crystal & space group & system & theory & E_vac − E_VBM [eV] \\
\hline
(010)-oriented BiGaSe3 surface & Cm & from the bulk band edges & ML-HSE06 hybrid DFT & 5.83 \\